The ML-estimated in-plane lattice constant of Sr6Hf4Gd2O17 (P63/mmc) is on the order of 6.38 Å. The ML-estimated in-plane lattice constant of tin iridium silicide (Sn5Ir6Si2) (P-62m) is on the order of 9.10 Å. The ML-estimated in-plane lattice constant of ScSi3 (I4/mmm) is on the order of 5.707 Å. The ML-estimated in-plane lattice constant of Mg0.6Zn0.4CuSb (F-43m) is on the order of 6.41 Å. The ML-estimated in-plane lattice constant of the Er-Tl-Pt compound ErTlPt (P-62m) is on the order of 8.52 Å.